Values estimated by a neural network (not calculations):

Crystal & Space group & System & Theory & Remark & Result \\
\hline
HTiF$_6$ & I4/mmm & neutral hydrogen vacancy, H-rich & ML-r²SCAN+U & - & defect formation enthalpy ΔH$_f$ 5.53 eV \\
Ga(010)–LiCl(110) (rock salt structure) interface & - & - & ML-r²SCAN+rVV10 & this method failed a lab check & ideal work of separation 0.34 J/m² \\
YSc$_4$Ni$_5$ & P4/mmm & - & ML-DFT (r2SCAN) & - & plasma energy 5.45 eV \\
Ti3H9O3NCa & Pbca & - & ML-GW (G0W0@r²SCAN) & - & predicted E$_{gap}$ 1.95 eV \\
amorphous P71Si29 oxide & - & - & ML-DFT (r2SCAN) & a learned potential made the glass & total dielectric constant (electronic + ionic) 4.67 \\
amorphous As65Al24Y11 oxide & - & - & ML-DFT (r2SCAN) & a learned potential made the glass & ΔE$_f$ -2.38 eV per atom \\
MgZnCd$_4$Te$_3$S$_3$ & Cc & cadmium vacancy, defect formation energy minimized over growth conditions & ML-r²SCAN+rVV10 with HSE06 band edges & further charges may be stable & formation energy (E$_F$ = E$_g$/2) 1.42 eV \\
BaCa$_2$As$_2$ & P-3m1 & (10-10) surface plane & ML-DFT (r2SCAN) & - & ionization potential 3.16 eV \\
CuAl$_2$ in contact with β-Ga$_2$O$_3$(100) & - & - & ML-DFT (r2SCAN) & - & interfacial energy -3.12 J/m² \\
KPa$_3$O$_8$ & R-3m & sulfur incorporated on the oxygen sublattice & ML-hybrid DFT (HSE06) & further charges may be stable & E(+1/0) - E$_{VBM}$ 1.43 eV \\
Zn$_4$B$_6$O$_{13}$ & I-43m & (431) surface plane, from the bulk band edges & ML-hybrid DFT (HSE06) & - & ionization potential 8.48 eV \\
Y$_2$WRu$_5$B$_2$ & P4/mbm & (B_W + W_B) defect complex, charge: 0 & ML-DFT (r2SCAN) & - & defect formation energy E$_{form}$ of a closely spaced antisite pair 2.12 eV \\